Estimates for ideal, clean interfaces

## MoB2(10−14)–Ga(010) interface
ML-r2SCAN+rVV10 results
remark: this method has passed no lab check, and failed one on pairs that react
work of separation: 2.64 J/m²

## ThN(100) deposited on Cu2SnTe3(121)
ML-r2SCAN+rVV10 results
work of separation: 1.61 J/m²